A fitted model's guesses for materials that may not exist

With ML-r2SCAN, we obtain for SnRh2Sr2 (No. 15) a bulk modulus K of 67 GPa.
Calculations on the (20-23) surface of Cs2Ca (P63/mmc) with ML-r2SCAN+rVV10 yield an electron work function of 2.07 eV.
Calculations on Al6Pt4Sr (No. 2) with ML-r2SCAN yield a predicted band gap of 0.00 eV.
Calculations on Ti3RbF9 (No. 12) with ML-HSE06 yield a predicted band gap of 0.22 eV.
With ML-r2SCAN, we obtain for Ba3Ta on amorphous HfO2 (remark: a learned potential made the glass) a W_sep (unrelaxed) of 2.51 J/m2.
Calculations on interstitial Ni in Mg3Zn2O5 (C2/m) with an ML model of the study of a defect (r2SCAN, against HSE06's band edges, with one trapped carrier's self-interaction removed) (remark: further charges may be stable) yield a defect formation energy at mid-gap under the most favorable growth conditions of 4.13 eV.
Calculations on amorphous Dy0.6Hf0.4O1.7 deposited on GaN with ML-r2SCAN with hybrid band edges (remark: a learned potential made the glass; this method failed a lab check; 4f levels left out) yield a band offset CBM(insulator) − CBM(semiconductor) of 1.61 eV.
With ML-PBEsol, we obtain for Rh5Y8C12 (No. 12) a resistivity ρ at 300 K of 96 μΩ·cm.
Calculations on C2/m TaAs2 (10-1) on a P-4m2 InGaAs2 (001) [zincblende (100)] substrate with ML-r2SCAN+rVV10 with HSE06 band edges (remark: this method failed a lab check) yield a Schottky barrier height for electrons of 0.36 eV.
Calculations on a (011)-oriented surface of Al2InSb3 (No. 38) with ML-r2SCAN+rVV10 yield a valence band maximum below the vacuum level of 5.01 eV.
With ML-r2SCAN+rVV10 with HSE06 band edges, we obtain for P-4m2 InGaSb2(100) [zincblende (110)] on P63/mmc InSe(0001), fit 2 a band offset VBM(film) − VBM(substrate) of 1.20 eV.
With ML-r2SCAN, we obtain for Ti5Sc2O13 (No. 63) an electron effective mass of 2.11 m_0.
With ML-r2SCAN+rVV10, we obtain for the dilute limit of Hf doping in antimony (Sb) (No. 166) a solution energy relative to the elemental solute of 0.71 eV.
Calculations on Im-3m W(100) on Fm-3m BaSe(100) with ML-r2SCAN+rVV10 (remark: this method failed a lab check) yield an ideal work of separation of 1.32 J/m2.
Calculations on a Se_{P} center in Zn7P10 (No. 43) (at the chemical potential limit most favorable to the defect) with ML-r2SCAN with HSE06 band edges (remark: further charges may be stable) yield a formation energy ΔEf with the Fermi level at the center of the bandgap of 0.38 eV.
Calculations on TiGePd2Pb4O12 (P-1) with ML-HSE06 yield a static dielectric constant ε0 of 44.7.